Machine-learning estimates, not calculations

When a single Li interstitial paired with a single Ge atom replacing Al at nearest-neighbour distance in w-AlN is calculated with ML-estimated HSE06 (remark: shallow levels aren't counted), the ε(-1/-2) − E_V is 5.58 eV.
When a complex of K at a site normally held by Si and a single B atom replacing Si at nearest-neighbour separation in 3C-SiC is calculated with ML-HSE06 (remark: shallow levels aren't counted), the transition level above valence band (0/-1) is 1.03 eV.
We ran ML-predicted HSE06 on substitutional La on the Al sublattice next to S replacing an O atom in α-Al2O3 [R-3c] (remark: shallow levels aren't counted) and found that its +1/0 level, VBM-referenced is 2.14 eV.
When W substituting for Hf beside a W atom occupying a Hf site in HfO2 [Pca21] is calculated with ML-estimated HSE06 (remark: shallow levels aren't counted), the energy of the +3/+2 transition above the valence band top is 2.81 eV.
We ran estimated HSE06 on a nearest-neighbor pair of a sulfur atom occupying an oxygen site and substitutional sodium on the silicon sublattice in α-quartz SiO2 [P3221] (remark: shallow levels aren't counted) and found that its position of the +1/-1 level above the VBM is 2.74 eV.
When Si on Mo's site next to Te on S's site in 2H-MoS2 [P63/mmc] is calculated with ML-HSE06 (remark: shallow levels aren't counted), the 0/-1 level relative to the VBM is 0.37 eV.
We ran estimated HSE06 on interstitial Be paired with one Sr atom in place of a host Al atom at nearest-neighbour distance in rhombohedral LaAlO3 (remark: shallow levels aren't counted) and found that its +2/+1 thermodynamic level (from VBM) is 0.51 eV.
We ran estimated HSE06 on a pair made of vanadium at a substitutional site and Sn at a substitutional site in Si (remark: shallow levels aren't counted) and found that its charge-state transition level (+1/0) referenced to the VBM is 0.68 eV.
When a Ga_i interstitial beside Fe on the Ga site in wurtzite GaN is calculated with surrogate HSE06 (remark: shallow levels aren't counted), the thermodynamic +3/+2 level above the valence band is 0.6 eV.
We ran ML-estimated HSE06 on an extra, interstitial C atom paired with an extra, interstitial Cr atom in germanium (remark: shallow levels aren't counted) and found that its transition level above valence band (+1/0) is 0.32 eV.
When a complex of the Mg-on-Si substitution and Ca on the Si sublattice at nearest-neighbour separation in β-Si3N4 is calculated with ML-estimated HSE06 (remark: shallow levels aren't counted), the transition level above valence band (-2/-3) is 2.44 eV.
We ran ML-HSE06 on substitutional Hf on the In site immediately neighbouring substitutional W on the In site in bixbyite In2O3 (remark: shallow levels aren't counted) and found that its ε(+4/+3) − E_V is 2.22 eV.